At the ML-DFT-r2SCAN level, Cr3Cd2SnAu3Se9 (Cmcm) shows a plasma frequency of 1.33 eV.

At the ML-r²SCAN+rVV10 level, the niobium nitride (100)–1L platinum diselenide interface shows a unrelaxed work of separation of 1.55 J/m².

At the ML-DFT-HSE06 level, a-As–Te–Se (37 at.% As, 36 at.% Te and 27 at.% Se) (remark: a learned potential made the glass) shows an estimated gap without tail states of 1.61 eV.

At the ML-DFT-r2SCAN level, a neutral Ba vacancy in Ba3Al2Sn2 (Immm) (Ba-rich limit) shows a formation energy of 2.35 eV.

According to ML-r²SCAN+rVV10, a film of δ-ZnCl2(010) on oP10-CrB4(101) (remark: this method failed a lab check) has a work of separation of 0.79 J/m².

At the ML-r²SCAN+rVV10 level, In–Co–C amorphous alloy (53 at.% In, 41 at.% Co and 6 at.% C, density 2.488 g/cm³) (remark: a learned potential made the glass) shows a Young's modulus of 91 GPa.

At the ML-DFT-r2SCAN level, TiBBi (Cmmm) shows a formation energy of -0.53 eV per atom.

At the ML-DFT-r2SCAN level, an amorphous SiO2/HfO2 gate stack with TbO_x dipole layer (remark: a learned potential made the glass; this method failed a lab check; the HfO2 is largely crystalline) shows a threshold shift of -0.410 V.

According to ML-r²SCAN+rVV10, K4Np2AgBr8Cl6 (P3221) has a hole mass of 6.8 m_e.

According to ML-DFT-r2SCAN, Yb2(CN2)3 (R-3c) has a mean electron effective mass of 21.8 electron masses.

At the ML-r²SCAN+rVV10 level, a-P0.46Si0.39Sc0.15Ox (remark: a learned potential made the glass) shows a density of 2.53 g/cm³.

According to ML-r²SCAN with HSE06 band edges, antisite Mg on the Li sublattice in Li8Mg4Si3Ge (P-43m) (remark: further charges may be stable) has a transition level above valence band (+1/0) of 0.56 eV.